β-Al$_{0.25}$In$_{0.25}$Ga$_{1.5}$O$_{3}$/β-(In$_{x}$Ga$_{1-x}$)$_{2}$O$_{3}$ (x = 0.125) heterojunction (substrate: β-Al$_{0.75}$In$_{0.5}$Ga$_{0.75}$O$_{3}$(−201)) / an ML model of a dielectric-dependent hybrid + spin-orbit coupling (remark: this method failed a lab check) / electron barrier from the first layer into the second: -0.14 eV
Sc (0001)/ZrSi (210) interface / ML-r2SCAN+rVV10 (remark: this method failed a lab check) / work of separation: 2.98 J/m²
CdS/In0.5625Al0.4375As0.375P0.625 on GaAs(001) / ML-HSE06 + spin-orbit coupling (remark: this method failed a lab check) / hole barrier from the first layer into the second: -0.97 eV
Li$_{2}$Tb$_{4}$As$_{4}$Se$_{11}$ in Immm, #71 / ML-DFT (r2SCAN) / bulk modulus: 53 GPa
AlAs0.9375P0.0625/Al0.5625Ga0.4375As0.6875Sb0.3125 on GaAs(110) / ML-HSE06 + spin-orbit coupling (remark: this method failed a lab check) / hole barrier from the first layer into the second: -0.87 eV
Ba$_{2}$LaInTe$_{5}$(0 1 0) surface in Cmc2$_{1}$, #36 / ML-DFT (r2SCAN) / ionization potential: 5.15 eV
SrCuZr2O6 in R3 / ML-DFT (r2SCAN) / energy of formation: -2.95 eV per atom
ZrPdAl$_{2}$ in P-31m, #162 / ML-DFT (r2SCAN) / energy of formation: -0.73 eV per atom
Mg$_{7}$AgAs$_{12}$Ir$_{2}$Pt$_{12}$ in Im-3m, #229 / ML-DFT (r2SCAN) / bulk modulus: 142 GPa
LaMg (100) contact to CoCr$_{2}$O$_{4}$ (100) / ML-r2SCAN+rVV10 with HSE06 band edges (remark: this method failed a lab check) / electron barrier: 1.61 eV
In0.25Ga0.75N/Al0.9375Ga0.0625N on In0.0625Al0.9375N(0001) / ML-HSE06 + spin-orbit coupling (remark: this method failed a lab check) / electron barrier from the first layer into the second: 1.72 eV
Si2BSe in I-42d, Se migration by the interstitial mechanism, path: the easiest / ML-r2SCAN on a learned potential's paths / migration barrier: 0.60 eV
Ba$_{9}$Ca$_{3}$Mo$_{6}$S$_{28}$ in P-3, #147 / ML-r2SCAN+rVV10 / hole mass: 5.9 m_e
ScAlN$_{2}$(11-20) surface in P3m1, #156 / ML-r2SCAN+rVV10 / ionization potential: 4.67 eV
Ba$_{3}$As$_{5}$(1 0 0) surface in Cmcm, #63 / ML-DFT-PBEsol / surface energy: 0.50 J/m²
LiCaP in P-62m, (10-11) surface / ML-DFT (r2SCAN) / ionization potential: 3.04 eV